crystal; symmetry; method; interband ε2 (1.5 eV)
La₄SiON₂; I4/mmm, no. 139; ML-DFT (r2SCAN); 10.4